Estimates for ideal, clean interfaces

Within ML-r2SCAN+rVV10, a Mo2GaC(10-12)/HoHg(110) junction is found to have a work of separation of 2.78 J/m².
a BaZrN2(001)/barium trisulfide (100) junction was studied in ML-r2SCAN+rVV10, where its work of separation equals 0.62 J/m².
Within ML-r2SCAN+rVV10, a LaMg3(110)/zirconium monosulfide (001) junction is found to have a work of separation of 1.01 J/m².
Within ML-r2SCAN+rVV10, a niobium(110)/Ti6O(10-10) junction is found to have a work of separation of 4.08 J/m².